Compound; Space group; Theory; E_coh [eV/atom]
EuPdSeO₆; P312; ML-r²SCAN; 4.22
RbGdTeSe; R3m; ML-r²SCAN+rVV10; 4.39
Zr₃RhIr₂Al₃; P6̄2m; ML-r²SCAN; 6.28
Sc₃In₂N₂; P1; ML-r²SCAN; 5.15
BaTe₂Ga; R3̄m; ML-r²SCAN; 3.39
BaAuPdTe₃; P2/m; ML-r²SCAN; 3.54
La₈GaAs₁₄Ir₇Pd₈; Amm2; ML-r²SCAN; 5.13
SrAc₆Al₂FeO₅; I4̄m2; ML-r²SCAN; 5.38